These calculated values have been blurred a little, so none is exact.

Evaluating the metastable transition level below conduction band (-1/-2) for a pair made of a titanium monovacancy and fluorine replacing oxygen in tetragonal SrTiO₃ (No. 140) (remark: sensitive to the host's soft mode; the perfect host can distort, which the reference lacks; F_O–v_Ti can rearrange into a lower defect) with approximate HSE gives about 1.5 eV.
Estimated migration barrier (in all three dimensions) for Pt migration by the vacancy mechanism in Mo (Im-3m, bcc, on Mo's site, paired with a vacancy of Mo) (approximate r²SCAN): 1.5 eV.
Estimated valence offset (film less substrate) for P6₃/mmc LiNbO₂(0001)/P4₂/mnm TiO₂(110) (approximate r2SCAN+rVV10 with HSE06 band edges): 3.0 eV.
Note that the approximate r²SCAN segregation energy at the deepest site for vanadium in the Ag matrix (T = 600 K) is about -0.11 eV.
Turning to an interfacial Fe impurity occupying the Al, Ga or In site in the In₀.₅Al₀.₅P-on-In₀.₅Ga₀.₅P(001) heterostructure (1.55·10¹⁴ at./cm²), the approximate r²SCAN segregation energy (from the interior of In0.5Ga0.5P) amounts to about 0.07 eV.
In this work, the segregation energy (from the interior of Si) for H in an interfacial interstitial site of the Si₀.₅Ge₀.₅/Si(111) heterostructure (1.95·10¹⁴ at./cm²) (remark: the alloy is an ordered stand-in) at the approximate r²SCAN level is -0.03 eV.
Modelling a bilayer with MoTeSe on top of WSeTe with approximate r2SCAN+rVV10 with HSE06 band edges, one finds that the electron barrier from the lower sheet into the upper is -0.6 eV.
The approximate r²SCAN result for the migration barrier (in all three dimensions) of migration of the phosphorus interstitial in bixbyite Y₂O₃ (q=-1) is 0.94 eV.
The short answer is that the approximate r²SCAN lowest energy found relative to the nearest pair (charge -1, 3.3 Å apart) for a pair made of germanium replacing silicon and carbon replacing nitrogen in beta-Si₃N₄ is about 0.39 eV.
The approximate r2SCAN+rVV10 with HSE06 band edges value of the electron barrier from the lower sheet into the upper for a bilayer with PbI₂ on top of PtSSe is -0.68 eV.
For Ge in Co at 700 K, we find the approximate r²SCAN free energy of segregation to grain boundaries to be -0.29 eV.
